Neural-network predictions for real and hypothetical materials (not calculations)

Within ML-r2SCAN+rVV10 with HSE06 band edges, a Cu2CdSnTe4(001)/cubic ZnS(110) junction is found to have an Ev(Cu2CdSnTe4) - Ev(ZnS) of 2.0 eV. Within ML-r2SCAN+rVV10 with HSE06 band edges, I-42d AgAlTe2(110) on Pbam PbZrO3(011) is found to have an Ev(AgAlTe2) - Ev(PbZrO3) of 1.9 eV. Within ML-r2SCAN+rVV10 with HSE06 band edges, a PtP2(100)/BaSnO3(100) junction is found to have an Ev(PtP2) - Ev(BaSnO3) of 2.4 eV. Within ML-r2SCAN+rVV10 with HSE06 band edges, a NaF(100)/ZrSiO4(100) junction is found to have an Ev(NaF) - Ev(ZrSiO4) of -1.6 eV. a SnO(001)/RbPrSe2(10-14) junction was studied in ML-r2SCAN+rVV10 with HSE06 band edges (remark: 4f levels left out), where its Ev(SnO) - Ev(RbPrSe2) equals 0.7 eV. a BaTiSi3O9(0001)/hexagonal BN(0001) junction was studied in ML-r2SCAN+rVV10 with HSE06 band edges, where its Ev(BaTiSi3O9) - Ev(BN) equals -1.8 eV. Within ML-r2SCAN+rVV10 with HSE06 band edges, a LiCl(100)/K2Se3(110) junction is found to have an Ev(LiCl) - Ev(K2Se3) of -3.0 eV. Within ML-r2SCAN+rVV10 with HSE06 band edges, an Ag2SO4(111)/K2PdCl4(111) junction is found to have an Ev(Ag2SO4) - Ev(K2PdCl4) of 1.0 eV. Within ML-r2SCAN+rVV10 with HSE06 band edges, P-31m CaSb2O6(11-20) on R3m BaTiO3(11-20), fit 2 is found to have an Ev(CaSb2O6) - Ev(BaTiO3) of -1.0 eV. Within ML-r2SCAN+rVV10 with HSE06 band edges, a HfGeTe4(010)/CaF2(110) junction is found to have an Ev(HfGeTe4) - Ev(CaF2) of 4.4 eV. a LiCl(100)/NiBr2(0001) junction was studied in ML-r2SCAN+rVV10 with HSE06 band edges, where its Ev(LiCl) - Ev(NiBr2) equals -0.7 eV. P-6m2 GaSe(0001) on P42/mnm MgF2(100) was studied in ML-r2SCAN+rVV10 with HSE06 band edges, where its Ev(GaSe) - Ev(MgF2) equals 5.9 eV. Within ML-r2SCAN+rVV10 with HSE06 band edges, I4mm Pb2ZrTiO6(100) [perovskite (110)] on P-3m1 CaMg2N2(0001) is found to have an Ev(Pb2ZrTiO6) - Ev(CaMg2N2) of -1.5 eV. a NdGaO3(001)/TiNb3O6(10-11) junction was studied in ML-r2SCAN+rVV10 with HSE06 band edges (remark: 4f levels left out), where its Ev(NdGaO3) - Ev(TiNb3O6) equals -2.8 eV. a BaWO4(001)/CaGeN2(001) junction was studied in ML-r2SCAN+rVV10 with HSE06 band edges, where its Ev(BaWO4) - Ev(CaGeN2) equals -2.8 eV. a Li2Se(111)/BaSnF6(11-20) junction was studied in ML-r2SCAN+rVV10 with HSE06 band edges, where its Ev(Li2Se) - Ev(BaSnF6) equals 6.1 eV.